Mn8B32OsRu7Rh16 (P-4m2), V_Ru^0, Ru-rich chemical potentials by ML-DFT-r2SCAN => defect formation energy 1.75 eV
Dy6V23 (Fm-3m), Vac_Dy^0, Dy-rich chemical potentials by ML-DFT-r2SCAN => defect formation energy 2.76 eV
CaSc7In9Ag7 (P-4), neutral In vacancy, In-rich by ML-DFT-r2SCAN => defect formation energy 1.76 eV
Tl4BaSe7 (Pmn21), neutral Tl vacancy, Tl-rich by ML-DFT-r2SCAN => defect formation energy 1.34 eV